orthorhombic CaHfO₃ (calcium hafnate) (Pnma), interstitial O (Oᵢ), under the most favorable growth conditions for the defect
functional: ML-r2SCAN with HSE06 band edges
remark: further charges may be stable
formation energy in the -1 charge state with the Fermi level at the valence band maximum: 5.37 eV

Rb2Mg5P4 (Cmcm), Rb on P's site, in the growth that favours it most
functional: ML-r2SCAN with HSE06 band edges
remark: further charges may be stable
formation energy in the -1 charge state with the Fermi level at the valence band maximum: 5.16 eV

orthorhombic GaBe₄Sb₅ (Imm2), Li at the Be position (LiBe), under the most favorable growth conditions for the defect
functional: ML-r2SCAN+rVV10 with HSE06 band edges
remark: further charges may be stable
formation energy in the -1 charge state with the Fermi level at the valence band maximum: 0.91 eV

hexagonal CdS (cadmium sulfide) (P6₃mc), O at the S position (OS), under the most favorable growth conditions for the defect
functional: ML-r2SCAN+rVV10 with HSE06 band edges
remark: further charges may be stable
formation energy in the -1 charge state with the Fermi level at the valence band maximum: 3.56 eV

monoclinic ZnSiO₃ (zinc metasilicate) (C2/c), H interstitial (Hᵢ), under the most favorable growth conditions for the defect
functional: ML-r2SCAN with HSE06 band edges
remark: further charges may be stable
formation energy in the -1 charge state with the Fermi level at the valence band maximum: 6.74 eV

Ca3GeS (P63/mmc), interstitial Ge, in the growth that favours it most
functional: ML-r2SCAN+rVV10 with HSE06 band edges
remark: further charges may be stable
formation energy in the -1 charge state with the Fermi level at the valence band maximum: 2.69 eV

rhombohedral PtS₂ (platinum disulfide) (R3̄m), F at the S position (FS), under the most favorable growth conditions for the defect
functional: ML-r2SCAN+rVV10 with HSE06 band edges
remark: further charges may be stable
formation energy in the -1 charge state with the Fermi level at the valence band maximum: 2.84 eV

orthorhombic NaCuTiS₃ (Pnma), Al at the Ti position (AlTi), under the most favorable growth conditions for the defect
functional: ML-r2SCAN with HSE06 band edges
remark: further charges may be stable
formation energy in the -1 charge state with the Fermi level at the valence band maximum: 1.04 eV

tetragonal MgCdTe₂ (P4̄m2), vanadium at the Te position, under the most favorable growth conditions for the defect
functional: ML-r2SCAN+rVV10 with HSE06 band edges
remark: further charges may be stable
formation energy in the -1 charge state with the Fermi level at the valence band maximum: 3.93 eV

InAl3As4 (P-43m), Pm on In's site, in the growth that favours it most
functional: ML-r2SCAN with HSE06 band edges
remark: further charges may be stable
formation energy in the -1 charge state with the Fermi level at the valence band maximum: 4.92 eV

In4Bi2S9 (P-3c1), Al replacing Bi, in the growth that favours it most
functional: ML-r2SCAN with HSE06 band edges
remark: further charges may be stable
formation energy in the -1 charge state with the Fermi level at the valence band maximum: 2.78 eV

Sc2S3 (I41/amd), interstitial H, in the growth that favours it most
functional: ML-r2SCAN with HSE06 band edges
remark: further charges may be stable
formation energy in the -1 charge state with the Fermi level at the valence band maximum: 3.70 eV

HgZnTe2 (Pna21), interstitial Te, in the growth that favours it most
functional: ML-r2SCAN with HSE06 band edges
remark: further charges may be stable
formation energy in the -1 charge state with the Fermi level at the valence band maximum: 3.40 eV

rhombohedral AlV₄Se₈ (R3m), Al vacancy (Vac(Al)), under the most favorable growth conditions for the defect
functional: ML-r2SCAN+rVV10 with HSE06 band edges
remark: further charges may be stable
formation energy in the -1 charge state with the Fermi level at the valence band maximum: 1.89 eV

monoclinic Mg₂Al₂O₅ (Cm), N at the O position (NO), under the most favorable growth conditions for the defect
functional: ML-r2SCAN with HSE06 band edges
remark: further charges may be stable
formation energy in the -1 charge state with the Fermi level at the valence band maximum: 4.35 eV

monoclinic Y₃Mg₈AlAg₄S₁₆ (P2₁), Al vacancy (VAl), under the most favorable growth conditions for the defect
functional: ML-r2SCAN with HSE06 band edges
remark: further charges may be stable
formation energy in the -1 charge state with the Fermi level at the valence band maximum: 3.63 eV

BaCu3Si2O8 (P212121), Si vacancy, in the growth that favours it most
functional: ML-r2SCAN with HSE06 band edges
remark: further charges may be stable
formation energy in the -1 charge state with the Fermi level at the valence band maximum: 6.66 eV

cubic MgBe₃S₄ (P4̄3m), N at the S position (NS), under the most favorable growth conditions for the defect
functional: ML-r2SCAN+rVV10 with HSE06 band edges
remark: further charges may be stable
formation energy in the -1 charge state with the Fermi level at the valence band maximum: 3.49 eV

WO3 (P-1), Nb on W's site, in the growth that favours it most
functional: ML-r2SCAN with HSE06 band edges
remark: further charges may be stable
formation energy in the -1 charge state with the Fermi level at the valence band maximum: 2.81 eV

Ti2Ni2GaSb (I-42d), O on Sb's site, in the growth that favours it most
functional: ML-r2SCAN with HSE06 band edges
remark: further charges may be stable
formation energy in the -1 charge state with the Fermi level at the valence band maximum: 5.96 eV

tetragonal Ga₄Sb₃As (I4̄2m), Mn at the Ga position (MnGa), under the most favorable growth conditions for the defect
functional: ML-r2SCAN+rVV10 with HSE06 band edges
remark: further charges may be stable
formation energy in the -1 charge state with the Fermi level at the valence band maximum: 0.90 eV

orthorhombic MgZnTe₂ (Pmn2₁), Zn vacancy (VZn), under the most favorable growth conditions for the defect
functional: ML-r2SCAN+rVV10 with HSE06 band edges
remark: further charges may be stable
formation energy in the -1 charge state with the Fermi level at the valence band maximum: 2.33 eV

monoclinic CdP₄ (cadmium tetraphosphide) (P2₁/c), H interstitial (Hᵢ), under the most favorable growth conditions for the defect
functional: ML-r2SCAN with HSE06 band edges
remark: further charges may be stable
formation energy in the -1 charge state with the Fermi level at the valence band maximum: 2.03 eV

monoclinic As₂S₃ (arsenic trisulfide) (P2₁/c), In at the As position (InAs), under the most favorable growth conditions for the defect
functional: ML-r2SCAN+rVV10 with HSE06 band edges
remark: further charges may be stable
formation energy in the -1 charge state with the Fermi level at the valence band maximum: 3.25 eV